# A fitted model's guesses (not first-principles results)

## orthorhombic Ir₂Si(010) deposited on cubic ZnAl₂O₄(100), fit 2
ML-r2SCAN+rVV10 with HSE06 band edges results
remark: this method failed a lab check
electron barrier: 2.5 eV

## rutile-type RuO₂(100) deposited on rhombohedral GeTe(11-20)
ML-r2SCAN+rVV10 with HSE06 band edges results
remark: this method failed a lab check
electron barrier: 0.7 eV

## P63/mmc Ti3AlC2(0001) on P212121 BeO2H2(001)
ML-r2SCAN+rVV10 with HSE06 band edges results
remark: this method failed a lab check
electron barrier: 1.9 eV

## Pm-3m ScPd3(100) on R3c Ag3AsSe3(11-20)
ML-r2SCAN+rVV10 with HSE06 band edges results
remark: this method failed a lab check
electron barrier: 1.0 eV